Estimates from a network trained on simulations (not simulated directly):

Compound; Space group; Case; Method; Remark; Result
Ag5BiS6; C2/m; -; ML-DFT-HSE06; -; estimated band gap Eg 0.0 eV
W; Pm-3n; dilute Ba solute; ML-DFT-r2SCAN; -; solution energy referenced to the solute's elemental chemical potential 7.4 eV
In(101) bonded to Sn-terminated CaSnO3(010); -; -; ML-r2SCAN+rVV10 with HSE06 band edges; -; Schottky barrier height for electrons 1.0 eV
Y2ZrO5; P21/c; temperature: 300; ML-DFT-r2SCAN; -; isotopically pure average lattice thermal conductivity at 300 K (r2SCAN, BTE) 2.1 W m-1 K-1
Sc4AlIn2GaN8; P-62c; -; ML-r2SCAN, quasi-harmonic to first order; -; mean linear thermal expansion coefficient at 300 K from r2SCAN 6 ×10⁻⁶ K⁻¹
Cs4KSr2AsP2; F-43m; -; ML-DFT-r2SCAN; -; bulk elastic modulus 18 GPa
Ag3TaI2Cl6; C2/m; -; ML-r2SCAN+rVV10; -; mh* 0.9 mₑ
Be3Nb2Hg2Se6S2; R3; -; ML-DFT-HSE06; -; estimated band gap Eg 1.0 eV
InMo4Se8; F-43m; In and Mo on each other's sites, charge: 0; ML-DFT-r2SCAN; -; total energy change on exchanging the positions of two nearby atoms 3.2 eV
amorphous Ba58Ta42 oxide; -; -; ML-r2SCAN with HSE06's shift; "a learned potential made the glass; this method failed a lab check"; estimated Tauc bandgap Eg 5.2 eV
Rb2AsTe2; C2/m; rubidium-on-arsenic antisite (Rb(As)); ML-DD-RSH-CAM; further charges may be stable; charge-state transition level (0/+) referenced to the VBM 0.5 eV
melt-quenched amorphous 80.2SiO2-12.6Y2O3-7.2La2O3 (mol%); -; -; ML-DFT-HSE06; a learned potential made the glass; estimated band gap including tail states 5.8 eV
Ibam SiS2(100)/Fd-3m ZnGa2O4(111) stack; -; -; ML-r2SCAN+rVV10; this method failed a lab check; ideal work of separation 0.6 J m-2
GaN–a-Nb0.6Dy0.4Te2.1 interface; -; -; ML-r2SCAN with hybrid band edges; "a learned potential made the glass; this method failed a lab check; 4f levels left out"; ΔEc (barrier for electrons) 0.9 eV
I4/mmm Ba4As2O(001)/Fm-3m CaF2(110) interface, lattice match 2; -; -; ML-r2SCAN+rVV10 with HSE06 band edges; -; VBM of the film relative to the substrate 6.1 eV
Pd3PtAg3; R-3; (3-1-21) surface; ML-DFT-r2SCAN; -; work function φ 4.9 eV
HfSe2 monolayer on a Ru(0001) electrode; -; -; ML-r2SCAN+rVV10; -; unrelaxed W_sep 1.4 J m-2
AlGaAs2(110) contacted by CuTe; -; -; ML-r2SCAN with HSE06 band edges; this method failed a lab check; Schottky barrier height for electrons 1.1 eV
Pt(111) bonded to LaAlO3(10−10); -; -; ML-r2SCAN+rVV10 with HSE06 band edges; -; Schottky barrier height for electrons 2.8 eV
FeCuPb2Br8; Cm; -; ML-DFT-r2SCAN; -; bulk elastic modulus 14 GPa
melt-quenched amorphous 47.2Ta2O5-38In2O3-14.8ZnO (mol%); -; -; ML-r2SCAN+rVV10; a learned potential made the glass; E 100 GPa
CaLa2Te3; Immm; (1 1 0) surface; ML-r2SCAN+rVV10; -; surface energy γ 0.7 J m-2
Cs2Th2S5; Cmce; -; ML-r2SCAN+rVV10; -; electron band mass 0.9 mₑ
Cs3Nb2Br9; P63/mmc; absolute temperature 300 K; ML-r2SCAN+rVV10; -; lattice thermal conductivity κl in the absence of isotopic disorder 0.4 W m-1 K-1
Ta alloyed with Tc (T = 650 K); -; -; ML-DFT-r2SCAN; -; segregation free energy at grain boundaries (ΔF_seg) -0.2 eV
magnesium gallate (MgGa2O4); P2/c; hydrogen in an interstitial position (H(i)); an ML model of the study of a defect (r2SCAN, against HSE06's band edges); further charges may be stable; formation energy of the defect with the Fermi level at mid-gap, under growth conditions that favour it 0.6 eV
Fm-3m TmN(100) on Fm-3m CaTe(100); -; -; ML-r2SCAN+rVV10 with HSE06 band edges; 4f levels left out; VBM of the film relative to the substrate 0.2 eV
CsTaN2; Pbca; -; ML-DFT-r2SCAN; -; estimated band gap Eg 2.7 eV
Cu3SiTe; R-3m; -; ML-r2SCAN+rVV10; -; estimated band gap Eg 0.0 eV
TiGe3; Pm-3m; -; ML-DFT-r2SCAN; without LO-TO splitting; top zone-centre optical mode 219 cm⁻¹
Li3Au3Sn2; R3m; (11-26) surface; ML-DFT-r2SCAN; -; surface energy γ 0.7 J m-2
Dy2Ta2Pb3O11; P21/c; (0 1 0) surface; ML-DFT-r2SCAN; 4f levels left out; valence band maximum below the vacuum level 5.7 eV